Neural-network predictions (not simulated directly):

Within ML-r2SCAN meta-GGA, neodymium silver titanium oxide (NdAgTi2O6) (Pmc21, #26) (remark: without LO-TO splitting) is found to have a highest zone-center phonon of 808 cm⁻¹.